ML-r2SCAN predicts that Sc (100) (No. 223) has an E_surf of 1.20 J/m^2.
ML-r2SCAN predicts that SnO(TeO₄)·H₂O (001) (No. 19) has an E_surf of 0.79 J/m^2.
ML-r2SCAN predicts that Sr₂La₂O₅ (130) (No. 55) has an E_surf of 0.81 J/m^2.
ML-r2SCAN predicts that Y₆B (010) (No. 28) has an E_surf of 1.01 J/m^2.
ML-r2SCAN+rVV10 predicts that Cu₂ZnNiO₅ (0001) (No. 166) has an E_surf of 1.27 J/m^2.
ML-r2SCAN predicts that La₇Y₂ (101̄1) (No. 162) has an E_surf of 0.80 J/m^2.
ML-r2SCAN predicts that C₁₁H₁₁F₂NO₃ (110) (No. 4) has an E_surf of 0.07 J/m^2.
ML-r2SCAN gives the (100) surface of BaNb6O16 (Amm2) an E_surf of 0.89 J/m^2.
ML-r2SCAN predicts that AlIn₂GaSn₂O₂ (001) (No. 85) has an E_surf of 0.31 J/m^2.
ML-r2SCAN+rVV10 gives LaPt₂Hf₂ (112) (No. 129) an E_surf of 1.71 J/m^2.
ML-r2SCAN gives U₄Si₃Sb (201) (No. 65) an E_surf of 1.08 J/m^2.
ML-r2SCAN+rVV10 predicts that the (01-18) surface of W6SeBr3Cl7 (R32) has an E_surf of 0.32 J/m^2.
ML-RPBE gives CeCo₃Au₂ (0001) (No. 191) an E_surf of 1.04 J/m^2.
ML-RPBE predicts that NiSi (0001) (No. 194) has an E_surf of 1.79 J/m^2.
ML-r2SCAN predicts that Al₂Zr₂SnSe₆(BSe₃)₂ (100) (No. 5) has an E_surf of 0.16 J/m^2.
ML-r2SCAN predicts that K₄Ta₂S₁₁ (101) (No. 2) has an E_surf of 0.15 J/m^2.
ML-r2SCAN+rVV10 predicts that Lu₂OF₄ (310) (No. 15) has an E_surf of 0.96 J/m^2.
ML-r2SCAN predicts that the (110) surface of Ga4As3P (P-43m) has an E_surf of 0.76 J/m^2.
ML-r2SCAN gives the (11-26) surface of Sc4Zr5 (R-3m) an E_surf of 1.55 J/m^2.
ML-r2SCAN gives the (111) surface of Ca3Zr2Pd4Au2 (Fm-3m) an E_surf of 0.96 J/m^2.
ML-r2SCAN gives TiPdGe (001) (No. 62) an E_surf of 1.96 J/m^2.
ML-r2SCAN gives Ta₅Ni₅Mo₂ (301̄) (No. 12) an E_surf of 2.66 J/m^2.
ML-r2SCAN predicts that the (221) surface of Mn₄Ga₆O₁₂(O₂) (No. 36) has an E_surf of 1.13 J/m^2.
ML-r2SCAN predicts that SrMg₉V₃ (010) (No. 12) has an E_surf of 0.89 J/m^2.